ML-DFT-r2SCAN predicts that Ti3AlIn2Ga6Sb6 in R-3m has a predicted band gap with spin-orbit coupling of 0.00 eV.
ML-r2SCAN+D4 gives YVO₄ (yttrium orthovanadate) in C222₁ a density of 4.17 g/cm³.